Calculated results with some random noise added

{"compound": "polar orthorhombic HfO2", "space_group": "Pca21", "system": "substitutional Sr on the Hf site immediately neighbouring Ti at a site normally held by Hf", "method": "approximate HSE06", "binding energy (positive if they attract) (Sr_Hf(-2) + Ti_Hf(-2) → Sr_Hf–Ti_Hf(-4)) [eV]": -0.29}